Estimates for ideal, clean interfaces

When the ScAl₃(110) [Pm3̄m]/Ti₈Se₃(201̄) [C2/m] interface is calculated with surrogate r2SCAN+rVV10, the separation work is 3.29 J m⁻².

When Pmn21 WTe2(001) on Pm-3m CoGa(110) is calculated with surrogate r2SCAN+rVV10, the separation work is 0.69 J m⁻².

When Fm-3m TiN(100) on P63/mmc Pm(0001) is calculated with surrogate r2SCAN+rVV10, the separation work is 1.78 J m⁻².

When the YNi₂(100) [Fd3̄m]/Ti₉Se₂(010) [Pbam] interface is calculated with surrogate r2SCAN+rVV10, the separation work is 2.7 J m⁻².

We ran surrogate r2SCAN+rVV10 on the NiSb(0001) [P6₃/mmc]/Ni₃C(011̄2) [R3̄c] interface and found that its separation work is 4.03 J m⁻².

We ran surrogate r2SCAN+rVV10 on the PbTe(100) [Fm3̄m]/CdCl₂(0001) [R3̄m] interface and found that its separation work is 0.22 J m⁻².

We ran surrogate r2SCAN+rVV10 on the Co₂MnAl(110) [Fm3̄m]/Ca₃GeO(121) [Imma] interface (remark: this method failed a lab check: work of separation) and found that its separation work is 1.57 J m⁻².

When the ScAl₃(111) [Pm3̄m]/Li₂S(110) [Fm3̄m] interface is calculated with surrogate r2SCAN+rVV10 (remark: this method failed a lab check: work of separation), the separation work is 0.72 J m⁻².